Learned estimates of DFT results for possibly hypothetical materials (not simulated directly).

Be2Ge4As4Ru2Pb in I-4 by ML-r2SCAN => shear modulus 68 GPa
monoclinic HfNi5Sn2 in C2/m by ML-r2SCAN => shear modulus 54 GPa
monoclinic LiNd2TiO6 in P2_1/c by ML-r2SCAN => shear modulus 55 GPa
Ta3B7Se14S4 in I-4 by ML-r2SCAN => shear modulus 26 GPa
cubic Ti6Ni7Pd7Rh32W6 in Fm-3m by ML-r2SCAN => shear modulus 113 GPa
orthorhombic La3Rh2Pt in Fddd by ML-r2SCAN => shear modulus 19 GPa
tetragonal CsK2Ga6 in P4/mmm by ML-r2SCAN => shear modulus 13 GPa
Ca2Cd4B6O15 in Pmn21 by ML-r2SCAN => shear modulus 48 GPa
orthorhombic BaSm2CaO5 in Pnma by ML-r2SCAN => shear modulus 57 GPa
La2IrRh in Fm-3m by ML-PBEsol => shear modulus 22 GPa
GdCd in Pm-3m by ML-r2SCAN => shear modulus 26 GPa
YAu3O6 in P-3m1 by ML-r2SCAN => shear modulus 29 GPa
Mg7Zn2As2Te6 in P-3m1 by ML-r2SCAN+rVV10 => shear modulus 29 GPa
trigonal LiMgTi2TaC2O3 in P3m1 by ML-r2SCAN => shear modulus 104 GPa
rhombohedral Cs2Rb4Cr3O12 in R-3m by ML-r2SCAN => shear modulus 13 GPa
monoclinic Si9Sn3SbSe13 in Pc by ML-r2SCAN+rVV10 => shear modulus 15 GPa
monoclinic Ti10ZnCdBi4 in P2/m by ML-r2SCAN+rVV10 => shear modulus 52 GPa
orthorhombic LuAu3 in Pmmn by ML-r2SCAN => shear modulus 34 GPa
cubic CaPt4Ge12 in Im-3 by ML-r2SCAN => shear modulus 15 GPa
CaTi23O40 in Cm by ML-r2SCAN+U => shear modulus 67 GPa
hexagonal Y3AlTiS7 in P6_3 by ML-r2SCAN => shear modulus 37 GPa
La3Ir4Al2 in C2/m by ML-r2SCAN => shear modulus 30 GPa
Sc3V2Co9Sn5 in C2/m by ML-r2SCAN => shear modulus 79 GPa
orthorhombic RbLa2CdBr9 in Imm2 by ML-r2SCAN+rVV10 => shear modulus 8 GPa